Estimated by a model fitted to DFT

Task: estimate the ML-predicted r²SCAN result for Fe migration by the interstitial mechanism in HfO2 [P21/c] (monoclinic, charge +1).
Answer: migration barrier 2.86 eV

Task: estimate the estimated HSE result for Lu migration by the vacancy mechanism in TiO2 [P42/mnm] (rutile, on Ti's site, paired with a vacancy of Ti, charge -5).
Answer: migration barrier 2.12 eV